Surrogate-model predictions

When the first-neighbour pair formed by Hf at an interstitial site and the Y_Hf substitutional defect in ferroelectric orthorhombic HfO2 is calculated with ML-HSE06, the binding energy of the complex formed via Y_Hf(-1) + Hf_i(0) → Y_Hf–Hf_i(-1) is 0.35 eV.

We ran ML-HSE06 on the 1NN complex of an interstitial N atom with interstitial Li in 3C-SiC in F-43m and found that its binding energy with the Fermi level at mid-gap is 0.96 eV.

When the In_Ga-Nb_Ga pair in beta-Ga2O3 is calculated with ML-predicted HSE06, the complex binding energy for total charge 0 is 0.04 eV.

We ran estimated HSE06 on the Mo_Ti-Nb_Ti complex in rutile TiO2 in P42/mnm (remark: shallow levels aren't counted) and found that its ε(+3/+2) − E_V is 2.33 eV.

When potassium replacing a carbon atom next to a V_C vacancy in diamond is calculated with ML-estimated HSE06 (remark: shallow levels aren't counted), the energy of the -4/-5 transition below the conduction band bottom is 0.35 eV.

When the first-neighbour pair formed by Na occupying one Ga site and one Sc atom in place of a host Ga atom in wurtzite GaN in P63mc is calculated with estimated HSE06 (remark: shallow levels aren't counted), the 0/-1 level below the conduction band minimum is 2.57 eV.